Task: estimate the ML-r2SCAN with HSE06's shift result for a-Ta0.76Mg0.24Ox (remark: a learned potential made the glass; this method failed a lab check).
Answer: estimated Tauc band gap 4.76 eV

Task: estimate the ML-HSE06 on a learned potential's paths result for sulfur vacancy hopping in B2As3S2 [P3] (ion charge: 1, path: the easiest).
Answer: barrier height for migration 2.05 eV

Task: estimate the ML-r2SCAN+rVV10 with HSE06 band edges result for NaCl (110) grown on SrCO3 (101), lattice match 3.
Answer: Ev(film) - Ev(substrate) -0.35 eV

Task: estimate the ML-HSE06 hybrid DFT result for Sc3BC3 [P4/mmm].
Answer: estimated energy band gap 0.00 eV

Task: estimate the ML-r2SCAN with HSE06's shift result for amorphous strontium magnesium oxynitride (Sr0.58Mg0.42O0.4N0.4) (remark: a learned potential made the glass; this method failed a lab check).
Answer: estimated Tauc band gap 2.34 eV

Q: What does ML-r2SCAN+rVV10 give for a-Ta0.42Al0.36Nb0.22O2.14 (remark: a learned potential made the glass)?
A: The density ρ is 5.60 g/cc.

Task: estimate the ML-r2SCAN meta-GGA result for Ba2Pd6Bi [C2/m].
Answer: heat of formation -0.51 eV per atom

Q: What does ML-r2SCAN+rVV10 give for Fm-3m Ni(100) on R-3m Bi3Se4(0001) (remark: this method failed a lab check)?
A: The W_sep is 2.48 J/m^2.

Task: estimate the ML-r2SCAN meta-GGA result for K2Ni2US4 [I-42m].
Answer: heat of formation -1.22 eV per atom

Task: estimate the ML-r2SCAN meta-GGA result for Co0.57B0.27Y0.16 metallic glass (remark: a learned potential made the glass; the modulus is about 15% above a fully relaxed glass's).
Answer: E 133 GPa

Task: estimate the ML-r2SCAN meta-GGA result for amorphous silicon magnesium strontium oxynitride (Si0.36Mg0.35Sr0.29O1.006N0.236) (remark: a learned potential made the glass).
Answer: per-atom formation energy -2.66 eV per atom

Task: estimate the ML-r2SCAN meta-GGA result for amorphous Sb79Al21 oxynitride with 14% N (remark: a learned potential made the glass).
Answer: per-atom formation energy -1.75 eV per atom

Task: estimate the ML-r2SCAN+rVV10 with HSE06 band edges result for Cu2GeSe3 (010) with a TiAl3 (112) overlayer (remark: this method failed a lab check).
Answer: electron barrier height -0.07 eV

Task: estimate the ML-r2SCAN+rVV10 result for Pb0.73Ge0.27 metallic glass (remark: a learned potential made the glass).
Answer: density ρ 7.89 g/cc

Task: estimate the ML-HSE06 hybrid DFT result for Ba on Y's site in BaY2S4 [P-4m2] (remark: further charges may be stable).
Answer: (0/+) CTL above the VBM 0.27 eV

Task: estimate the ML model of a dielectric-dependent hybrid + SOC result for the Ba0.5Sr0.5Hf0.5Sn0.5O3–SrSnO3 heterointerface, pseudomorphic on SrHfO3(001) (remark: this method failed a lab check).
Answer: Ec(second layer) - Ec(first layer) -2.72 eV